ML estimates for possibly hypothetical materials (not simulated directly)

ML-r2SCAN with HSE06 band edges run on AlPON2 [Cc, #9], P-on-Al antisite, optimal growth conditions for forming the defect (remark: further charges may be stable) finished: formation energy with Fermi level in mid gap = 2.2 eV
ML-DFT (r2SCAN) run on Cu6LaCa2 [P6/mmm, #191] finished: bulk modulus = 63 GPa
ML-DFT (r2SCAN) run on Bi6TeO12(20-3) surface [C2/m, #12] finished: surface energy = 0.4 J/m2
ML-DFT (r2SCAN) run on 71.3HfO2-9.4La2O3-7.6Nb2O5-11.7BaO glass (mol%) (remark: a learned potential made the glass) finished: static dielectric constant = 19
ML-DFT (r2SCAN) run on 52.3TiO2-32.8HfO2-12.3ZrO2-2.6La2O3 glass (mol%) (remark: a learned potential made the glass) finished: static dielectric constant = 25
ML-DFT (r2SCAN) run on La2Sc6Ta2Sb3I3O11 [P3] finished: hole mass = 0.6 m_e
ML-r2SCAN with HSE06 band edges run on rocksalt magnesium oxide, Mn on the Mg site (remark: further charges may be stable) finished: transition level above valence band (+1/0) = 2.9 eV
ML-DFT (r2SCAN) run on La6GaSi2 [Immm], (101) surface finished: surface energy = 0.9 J/m2